# Machine-learning estimates for known or invented materials (not simulated directly)

ML-r2SCAN run on Mg2CoNb2O8 in #15, (20-1) face, from the bulk band edges finished: ionization potential = 5.34 eV
ML-evGW0 run on RbKS in #62 finished: estimated band gap = 4.67 eV
ML-r2SCAN with HSE06 band edges run on Er5Si3 on top of AlN(000-1) (remark: this method failed a lab check; 4f levels left out) finished: n-type Schottky barrier height = 2.43 eV
ML-HSE06+SOC run on In0.5Al0.5As/In0.3125Ga0.6875As0.625Sb0.375 on ZnTe(001) (remark: this method failed a lab check) finished: Ec(In0.3125Ga0.6875As0.625Sb0.375) - Ec(In0.5Al0.5As) = -0.32 eV
ML-HSE06+SOC run on In0.1875Ga0.8125As0.625Sb0.375/Ga0.5In0.5As heterostructure, coherently strained to (001)-oriented GaAs0.1875P0.8125 (remark: this method failed a lab check) finished: Ec(In0.5Ga0.5As) - Ec(In0.1875Ga0.8125As0.625Sb0.375) = -0.19 eV
ML-r2SCAN run on ZrNi3 on CdTe(001) finished: interfacial energy σ = 0.85 J m⁻²
ML-r2SCAN with HSE06 band edges run on zinc oxide in #186, Al substitutional on Zn (Al_{Zn}), at the chemical potential limit most favorable to the defect (remark: further charges may be stable) finished: formation energy with the Fermi level at midgap = -1.15 eV
ML-r2SCAN run on MgYON in #29 finished: bulk modulus B = 124 GPa
ML-r2SCAN+rVV10 with HSE06 band edges run on monolayer SnS on Re(10-10) (remark: this method failed a lab check) finished: n-type Schottky barrier height = 0.65 eV
ML-r2SCAN+rVV10 with HSE06 band edges run on Mo(110) on a wurtzite-structured GaN(10−10) substrate finished: n-type Schottky barrier height = 1.13 eV
ML-r2SCAN+rVV10 run on In4As2S3 in #62 finished: formation energy = -0.54 eV/atom
ML-r2SCAN run on Mg3GeTe2F6 in #5 (remark: without LO-TO splitting) finished: highest-frequency Γ mode without LO–TO splitting = 533 cm-1
ML-r2SCAN run on amorphous (ZrO2)0.726(Al2O3)0.19(TiO2)0.083 (remark: a learned potential made the glass) finished: static relative permittivity = 19.1
ML-r2SCAN+rVV10 run on CsGeS3 in #2, (100) face finished: specific surface energy = 0.21 J m⁻²
ML-r2SCAN+rVV10 run on monoclinic Al2O3(100) on top of rhombohedral GeSb2Te4(0001) (remark: this method failed a lab check) finished: work of interfacial separation = 0.29 J m⁻²
ML-BEEF-vdW, on RPBE's structures run on Ti4P3N in #166, (11-20) face finished: ΔE_ads of O* (DFT, BEEF-vdW) = -1.74 eV